Estimated by a model fitted to DFT

When YbIn(100) (Pm-3m)/SrS(100) (Fm-3m) is calculated with estimated r2SCAN+rVV10 (remark: this method failed a lab check: work of separation), the work of interfacial separation is 0.7 J/m^2.